Machine-learning estimates for known or invented materials (not calculations)

Within ML-r²SCAN, monoclinic GeNi2 [P2/m, No. 10] is found to have an estimated Eg of 0.00 eV.
Tl2TeO5 [P21/c] was studied in ML-r²SCAN, where its B0 equals 48.7 GPa.